Q: What does ML-r²SCAN give for La7Si6Ag5Pd6 in Ibam?
A: The negative ratio of transverse to axial strain is 0.334.

Q: What does ML-r²SCAN give for InAg2Ga in No. 225?
A: The negative ratio of transverse to axial strain is 0.440.